Estimates for ideal, clean interfaces

At the surrogate r2SCAN+rVV10 level, Pm-3m MgPd(110) on Fd-3m YPt2(110) shows a work of separation per unit area of 2.52 J/m^2.

At the surrogate r2SCAN+rVV10 level, TiN(100) grown on CsF(100) (remark: this method failed a lab check: work of separation) shows a work of separation per unit area of 0.61 J/m^2.

At the surrogate r2SCAN+rVV10 level, ScTaO₄(110) grown on CuBS₂(101) shows a work of separation per unit area of 0.83 J/m^2.

At the surrogate r2SCAN+rVV10 level, Fe(100) grown on Ba₂PbO₄(110) (remark: this method failed a lab check: work of separation) shows a work of separation per unit area of 2.26 J/m^2.

At the surrogate r2SCAN+rVV10 level, Ti₂AlC(0001) grown on PtCoO₂(0001) shows a work of separation per unit area of 7.29 J/m^2.

At the surrogate r2SCAN+rVV10 level, ScAs(100) grown on Ca₂SnO₄(010) (remark: this method failed a lab check: work of separation) shows a work of separation per unit area of 1.37 J/m^2.

According to surrogate r2SCAN+rVV10, Fd-3m LaNi2(111) on P63/mmc Pt2Si3(0001) has a work of separation per unit area of 2.76 J/m^2.

At the surrogate r2SCAN+rVV10 level, PdCoO₂(0001) grown on ZnSnF₆(112̄0) (remark: this method failed a lab check: work of separation) shows a work of separation per unit area of 1.67 J/m^2.

At the surrogate r2SCAN+rVV10 level, Sc₅Si₃(0001) grown on CoSi₂(111) shows a work of separation per unit area of 3.27 J/m^2.

According to surrogate r2SCAN+rVV10, WN(101̄2) grown on IrO₂(110) has a work of separation per unit area of 3.97 J/m^2.

At the surrogate r2SCAN+rVV10 level, YGe₃(010) grown on Nb(110) shows a work of separation per unit area of 4.18 J/m^2.

At the surrogate r2SCAN+rVV10 level, LaRhO₃(100) grown on Ag₂SO₄(011) shows a work of separation per unit area of 1.42 J/m^2.